Estimated by a model fitted to DFT

Task: estimate the ML-r²SCAN+rVV10 result for a hexagonal WN(0001)/cubic ZrO2(110) junction (remark: this method failed a lab check: work of separation).
Answer: work of separation 2.4 J/m²

Task: estimate the ML-r²SCAN+rVV10 result for a cubic Nb3Au(111)/tetragonal FePt(100) junction.
Answer: work of separation 5 J/m²

Task: estimate the ML-r²SCAN+rVV10 result for a cubic Mo3Si(110)/cubic IrSb3(110) junction (remark: this method failed a lab check: work of separation).
Answer: work of separation 3.3 J/m²

Q: What does ML-r²SCAN+rVV10 give for a cubic YNi2(100)/cubic Cu(100) junction?
A: The work of separation is 3.5 J/m².

Q: What does ML-r²SCAN+rVV10 give for a tetragonal ZrGeO4(001)/cubic BAs(100) junction?
A: The work of separation is 1.2 J/m².

Task: estimate the ML-r²SCAN+rVV10 result for a hexagonal TiSe(10-10)/trigonal HfTe2(0001) junction.
Answer: work of separation 0.3 J/m²

Task: estimate the ML-r²SCAN+rVV10 result for Im-3m Cr(100) on P63/mmc Sc2O2S(0001) (remark: this method failed a lab check: work of separation).
Answer: work of separation 1.8 J/m²

Task: estimate the ML-r²SCAN+rVV10 result for P63/mmc Ta2GaC(0001) on P63mc AlN(0001)B (remark: this method failed a lab check: work of separation).
Answer: work of separation 4.3 J/m²

Task: estimate the ML-r²SCAN+rVV10 result for a cubic Ca3SnO(110)/tetragonal Cu2CdSiTe4(110) junction.
Answer: work of separation 1.3 J/m²

Q: What does ML-r²SCAN+rVV10 give for Ti(0001) on HfO2(−111) (baddeleyite structure) (remark: this method failed a lab check: a work of adhesion's change between two substrates)?
A: The work of separation is 2.6 J/m².

Task: estimate the ML-r²SCAN+rVV10 result for a cubic ThRh3(111)/hexagonal Pd2Si(0001) junction.
Answer: work of separation 3.4 J/m²

Task: estimate the ML-r²SCAN+rVV10 result for Pmmn Cu3Al(001) on P6/mmm ThIr5(10-10).
Answer: work of separation 4.3 J/m²